Task: estimate the ML-r2SCAN result for PdNi₂InC [P4/mmm, no. 123].
Answer: bandwidth of hyperbolic dispersion 0.000 eV

Q: What does ML-r2SCAN give for Mg₂NbRh₃ [P3̄m1, no. 164]?
A: The bandwidth of hyperbolic dispersion is 0.000 eV.

Task: estimate the ML-r2SCAN result for AcRe₉NiC₅ [P4̄m2, no. 115].
Answer: bandwidth of hyperbolic dispersion 0.000 eV

Q: What does ML-r2SCAN give for La3CaAg4 [P4/mmm]?
A: The bandwidth of hyperbolic dispersion is 0.000 eV.

Task: estimate the ML-r2SCAN result for Sr₂MgIr₂Bi₃ [Cm, no. 8].
Answer: bandwidth of hyperbolic dispersion 0.000 eV

Task: estimate the ML-r2SCAN result for MgFe₃Zn₂ [Cmcm, no. 63].
Answer: bandwidth of hyperbolic dispersion 0.000 eV

Task: estimate the ML-r2SCAN result for Ta₆W₂Mo [C2/m, no. 12].
Answer: bandwidth of hyperbolic dispersion 0.000 eV

Q: What does ML-r2SCAN give for S₃Pd₂Ga [P4/mmm, no. 123]?
A: The bandwidth of hyperbolic dispersion is 0.007 eV.

Q: What does ML-r2SCAN give for YAu₂Ge [Cmcm, no. 63]?
A: The bandwidth of hyperbolic dispersion is 0.000 eV.

Task: estimate the ML-r2SCAN result for YSnHfIr2 [I-4m2].
Answer: bandwidth of hyperbolic dispersion 0.000 eV

Task: estimate the ML-r2SCAN result for Ca₂CuMn₂ [C2/m, no. 12].
Answer: bandwidth of hyperbolic dispersion 0.000 eV

Task: estimate the ML-r2SCAN result for Sr₂Ni₃PtSn₄ [P4̄m2, no. 115].
Answer: bandwidth of hyperbolic dispersion 0.000 eV

Q: What does ML-r2SCAN give for Sc₂GaW₉ [P4/mmm, no. 123]?
A: The bandwidth of hyperbolic dispersion is 0.000 eV.

Q: What does ML-r2SCAN give for Mg₈Cu₈GaSn₇ [C2/m, no. 12]?
A: The bandwidth of hyperbolic dispersion is 0.000 eV.

Q: What does ML-r2SCAN give for YRe₄Si₄ [P4₂/nmc, no. 137]?
A: The bandwidth of hyperbolic dispersion is 0.000 eV.

Q: What does ML-r2SCAN+rVV10 give for CaRh [Imm2]?
A: The bandwidth of hyperbolic dispersion is 0.293 eV.

Q: What does ML-r2SCAN give for Ba₂SrTh₃InIr₃ [P4/mbm, no. 127]?
A: The bandwidth of hyperbolic dispersion is 0.000 eV.

Q: What does ML-r2SCAN give for Er3Ni4Ge4 [Immm]?
A: The bandwidth of hyperbolic dispersion is 0.000 eV.

Task: estimate the ML-r2SCAN result for NbMo₂Al [Cmmm, no. 65].
Answer: bandwidth of hyperbolic dispersion 0.000 eV

Task: estimate the ML-r2SCAN+rVV10 result for Sr4Ga2Sn5 [P2/m].
Answer: bandwidth of hyperbolic dispersion 0.000 eV

Task: estimate the ML-r2SCAN result for Ca3AlGe3 [C2/m].
Answer: bandwidth of hyperbolic dispersion 0.000 eV

Task: estimate the ML-r2SCAN result for Ti₄CdGaPdPt [Imm2, no. 44].
Answer: bandwidth of hyperbolic dispersion 0.000 eV

Q: What does ML-r2SCAN give for CoRhSr₂ [I4̄m2, no. 119]?
A: The bandwidth of hyperbolic dispersion is 0.000 eV.

Task: estimate the ML-r2SCAN result for Ba₂Pd₃Si₂ [C2/m, no. 12].
Answer: bandwidth of hyperbolic dispersion 0.213 eV